Machine-learning estimates, not calculations

ML-r2SCAN+rVV10 predicts that a film of hexagonal MoP(0001) on orthorhombic LaRh(010) has a separation work of 2.8 J m⁻².

ML-r2SCAN+rVV10 predicts that a film of cubic TbNiSb(100) on cubic Hg3S2Cl2(100) has a separation work of 1.7 J m⁻².

ML-r2SCAN+rVV10 gives a film of cubic GaAs(110) on orthorhombic BiInO3(100) a separation work of 1.3 J m⁻².

ML-r2SCAN+rVV10 predicts that a film of orthorhombic InPO4(001) on orthorhombic SnS(100) has a separation work of 0.8 J m⁻².

ML-r2SCAN+rVV10 predicts that a film of tetragonal Sr2Nb5O9(001) on cubic ScAl3(100) has a separation work of 1.9 J m⁻².

ML-r2SCAN+rVV10 predicts that Ir(001) on PtCoO2(01−12) (delafossite structure) (remark: this method has passed no lab check, and failed one on pairs that react) has an ideal work of separation (W_sep) of 3.1 J m⁻².

ML-r2SCAN+rVV10 gives a film of hexagonal MoC(10-10) on monoclinic ScTaO4(110) (remark: this method failed a lab check: work of separation) a separation work of 1.1 J m⁻².

ML-r2SCAN+rVV10 predicts that P6/mmm ThIr5(0001) on Im-3m W(110) has a separation work of 6.4 J m⁻².